Estimated by a model fitted to DFT

Compound & Functional & Remark & Work of separation W$_{sep}$ [J m⁻²] \\
\hline
PtCoO$_{2}$(0001)/WP$_{2}$(021) & estimated r2SCAN+rVV10 & - & 4.81 \\
R-3m Ti5Al2C3(0001) on Pa-3 PdSb2(111) & estimated r2SCAN+rVV10 & - & 3.34 \\
Im-3m Ta(100) on I-42d AgAlSe2(110) & estimated r2SCAN+rVV10 & this method failed a lab check: work of separation & 2.72 \\
V$_{3}$S(110)/LaSn$_{3}$(100) & estimated r2SCAN+rVV10 & - & 1.96 \\